Machine-learning estimates, not calculations

{"formula": "baddeleyite-type HfO2", "case": "Be at a site normally held by Hf with Si at a site normally held by Hf as its nearest neighbour", "xc": "surrogate HSE06", "remark": "shallow levels aren't counted", "ε(0/-2) above the valence band maximum [eV]": 1.62}